Surrogate-model predictions

When bcc Mo(100) deposited on monoclinic Sc2Si2O7(010) is calculated with ML-r²SCAN+rVV10 (remark: this method failed a lab check: work of separation), the ideal work of separation (W_sep) is 1.9 J m-2. When β-ThCl4(101) deposited on cubic InP(110) is calculated with ML-r²SCAN+rVV10, the ideal work of separation (W_sep) is 0.3 J m-2. We ran ML-r²SCAN+rVV10 on tetragonal Ti3Ge(101) deposited on tetragonal Ti5Te4(100) and found that its ideal work of separation (W_sep) is 1.8 J m-2. When cubic Mo3Ge(100) deposited on NaCl-type ThGe(100) is calculated with ML-r²SCAN+rVV10, the ideal work of separation (W_sep) is 2.7 J m-2. When Pmmn Cu3Sn(021) on P4/mmm CoPt(001) is calculated with ML-r²SCAN+rVV10, the ideal work of separation (W_sep) is 3.5 J m-2. When B2 YAg(110) deposited on tetragonal Cu2ZnSiTe4(001) is calculated with ML-r²SCAN+rVV10 (remark: this method failed a lab check: work of separation), the ideal work of separation (W_sep) is 1.5 J m-2. We ran ML-r²SCAN+rVV10 on bcc Nb(110) deposited on orthorhombic Ca2SnO4(010) (remark: this method failed a lab check: work of separation) and found that its ideal work of separation (W_sep) is 3.7 J m-2. We ran ML-r²SCAN+rVV10 on spinel Mg2GeO4(111) deposited on hexagonal Al5C3N(0001) and found that its ideal work of separation (W_sep) is 1.8 J m-2. When L12 Ni3Si(100) deposited on tetragonal BaS3(001) is calculated with ML-r²SCAN+rVV10 (remark: this method failed a lab check: work of separation), the ideal work of separation (W_sep) is 3.5 J m-2. When cubic YPt3(111) deposited on antifluorite K2S(111) is calculated with ML-r²SCAN+rVV10 (remark: this method failed a lab check: work of separation), the ideal work of separation (W_sep) is 0.7 J m-2. When P42/n Nb3Si(110) on Pnma YAlO3(001) is calculated with ML-r²SCAN+rVV10 (remark: this method failed a lab check: work of separation), the ideal work of separation (W_sep) is 2.1 J m-2. We ran ML-r²SCAN+rVV10 on fcc Ni(110) deposited on trigonal SiO2(10-11) (remark: this method failed a lab check: work of separation) and found that its ideal work of separation (W_sep) is 2.3 J m-2. When δ-ZnCl2(010) deposited on tetragonal ZrO2(100) is calculated with ML-r²SCAN+rVV10, the ideal work of separation (W_sep) is 1 J m-2. When Bi(0001) bonded to Hf-terminated aluminium diboride-type HfB2(0001) is calculated with ML-r²SCAN+rVV10 (remark: this method has passed no lab check, and failed one on pairs that react), the separation work is 1.7 J m-2. We ran ML-r²SCAN+rVV10 on fcc Pb(111) deposited on cubic BeS(110) (remark: this method failed a lab check: work of separation) and found that its ideal work of separation (W_sep) is 0.4 J m-2. When α-Pt2Si(100) deposited on tetragonal CrO2(100) is calculated with ML-r²SCAN+rVV10, the ideal work of separation (W_sep) is 1.4 J m-2. When Fm-3m Pb(110) on P-6m2 TaN(11-20) is calculated with ML-r²SCAN+rVV10, the ideal work of separation (W_sep) is 2.1 J m-2. When orthorhombic Mo2C(101) deposited on hexagonal NiSb(0001) is calculated with ML-r²SCAN+rVV10, the ideal work of separation (W_sep) is 4.1 J m-2. When Fm-3m ZrC(100) on I41/amd Sn(101) is calculated with ML-r²SCAN+rVV10, the ideal work of separation (W_sep) is 1.5 J m-2. When fcc Pt(100) deposited on orthorhombic CrB(111) is calculated with ML-r²SCAN+rVV10, the ideal work of separation (W_sep) is 4.7 J m-2. We ran ML-r²SCAN+rVV10 on cubic ZrOS(110) deposited on tetragonal ZnSnP2(110) and found that its ideal work of separation (W_sep) is 1.3 J m-2. When orthorhombic NbB(001) deposited on β′-TaRu(101) is calculated with ML-r²SCAN+rVV10, the ideal work of separation (W_sep) is 4.6 J m-2. We ran ML-r²SCAN+rVV10 on δ-NbN(100) deposited on hexagonal SrAgP(10-14) (remark: this method failed a lab check: work of separation) and found that its ideal work of separation (W_sep) is 1 J m-2. When orthorhombic Cu2SnTe3(101) deposited on trigonal HfSe2(0001) is calculated with ML-r²SCAN+rVV10 (remark: this method failed a lab check: work of separation), the ideal work of separation (W_sep) is 0.3 J m-2. We ran ML-r²SCAN+rVV10 on Pm-3n V3Si(100) on Ibam Ba2ZnAs2(010) (remark: this method failed a lab check: work of separation) and found that its ideal work of separation (W_sep) is 1.7 J m-2. We ran ML-r²SCAN+rVV10 on cubic LuPd(100) deposited on tetragonal BaS3(001) (remark: this method failed a lab check: work of separation) and found that its ideal work of separation (W_sep) is 3.8 J m-2. When P4/nmm SrHBr(001) on Amm2 KNbO3(010) is calculated with ML-r²SCAN+rVV10, the ideal work of separation (W_sep) is 0.6 J m-2. When tetragonal TiAl(101) deposited on hexagonal Ti(10-11) is calculated with ML-r²SCAN+rVV10, the ideal work of separation (W_sep) is 3.8 J m-2. We ran ML-r²SCAN+rVV10 on V(110) bonded to ζ-Fe2N-type V2C(111) (remark: this method has passed no lab check, and failed one on pairs that react) and found that its separation work is 4.8 J m-2. We ran ML-r²SCAN+rVV10 on cubic NbO(100) deposited on trigonal SrMg2N2(0001) (remark: this method failed a lab check: work of separation) and found that its ideal work of separation (W_sep) is 2 J m-2. We ran ML-r²SCAN+rVV10 on hexagonal Cd(0001) deposited on B2 ErMg(110) and found that its ideal work of separation (W_sep) is 1.8 J m-2. We ran ML-r²SCAN+rVV10 on orthorhombic IrSi(011) deposited on hexagonal Co(0001) and found that its ideal work of separation (W_sep) is 3.6 J m-2.